body-centered cubic K(110)/cubic BeSe(111)A stack, fit 2
functional: ML-r2SCAN+rVV10
remark: this method failed a lab check
work of separation: 0.63 J/m²

α-CaF2(110)/t-ZrO2(100) stack
functional: ML-r2SCAN+rVV10
remark: this method failed a lab check
work of separation: 1.79 J/m²

cubic BaS(100)/tetragonal CuGaSe2(101) stack
functional: ML-r2SCAN+rVV10
remark: this method failed a lab check
work of separation: 0.49 J/m²

tetragonal Sn(110)/cubic TmMg(100) stack
functional: ML-r2SCAN+rVV10
remark: this method failed a lab check
work of separation: 2.69 J/m²

orthorhombic BaAg2(121)/cubic Ag2MoO4(110) stack
functional: ML-r2SCAN+rVV10
remark: this method failed a lab check
work of separation: 1.79 J/m²

orthorhombic Sc2S3(001)/trigonal BaMg2P2(0001) stack
functional: ML-r2SCAN+rVV10
remark: this method failed a lab check
work of separation: 0.95 J/m²

P63/mmc YSF(10-10) on P3221 SiO2(10-10)
functional: ML-r2SCAN+rVV10
remark: this method failed a lab check
work of separation: 2.09 J/m²

tetragonal CdZnTe2(112) [zincblende (110)]/cubic Nb3Pt(110) stack
functional: ML-r2SCAN+rVV10
remark: this method failed a lab check
work of separation: 2.42 J/m²

hexagonal Zr3Al3C5(0001)/cubic BaSnO3(100) stack
functional: ML-r2SCAN+rVV10
remark: this method failed a lab check
work of separation: 3.27 J/m²

cubic FeNi3(100)/tetragonal WO3(001) stack
functional: ML-r2SCAN+rVV10
remark: this method failed a lab check
work of separation: 1.48 J/m²

C2/m Pt3Si(11-1) on Ia-3 Y2O3(110)
functional: ML-r2SCAN+rVV10
remark: this method failed a lab check
work of separation: 1.74 J/m²

α-Co2Si(101)/cubic ZrO2(110) stack
functional: ML-r2SCAN+rVV10
remark: this method failed a lab check
work of separation: 2.01 J/m²

tetragonal Nb3Si(100)/cubic CaS(100) stack
functional: ML-r2SCAN+rVV10
remark: this method failed a lab check
work of separation: 1.34 J/m²

cubic InSb(110)/cubic MgS(100) stack
functional: ML-r2SCAN+rVV10
remark: this method failed a lab check
work of separation: 0.22 J/m²

cubic YZn(110)/tetragonal PdHg(110) stack
functional: ML-r2SCAN+rVV10
remark: this method failed a lab check
work of separation: 2.67 J/m²

tetragonal Cr5B3(001)/orthorhombic TiGe2(111) stack
functional: ML-r2SCAN+rVV10
remark: this method failed a lab check
work of separation: 4.18 J/m²

CrSi2-type NbGe2(0001)/hexagonal AlN(0001)A stack
functional: ML-r2SCAN+rVV10
remark: this method failed a lab check
work of separation: 3.04 J/m²

tetragonal CoPt(001)/cubic ZnS(100) stack, fit 2
functional: ML-r2SCAN+rVV10
remark: this method failed a lab check
work of separation: 2.31 J/m²

tetragonal Sn(101)/cubic HgF2(110) stack
functional: ML-r2SCAN+rVV10
remark: this method failed a lab check
work of separation: 1.71 J/m²

zircon-type ZrSiO4(100)/L12 PaIr3(110) stack, fit 3
functional: ML-r2SCAN+rVV10
remark: this method failed a lab check
work of separation: 1.99 J/m²

hexagonal Ta2GaC(0001)/t-HfO2(001) stack
functional: ML-r2SCAN+rVV10
remark: this method failed a lab check
work of separation: 2.59 J/m²

trigonal SrMg2As2(10-11)/B1 MgO(100) stack
functional: ML-r2SCAN+rVV10
remark: this method failed a lab check
work of separation: 0.61 J/m²

P63/mmc Re(0001) on P63/mmc Ti2AlN(0001)
functional: ML-r2SCAN+rVV10
remark: this method failed a lab check
work of separation: 5.75 J/m²

C2/m SrBi2O4(100) on Pm-3m UO3(100)
functional: ML-r2SCAN+rVV10
remark: this method failed a lab check
work of separation: 0.54 J/m²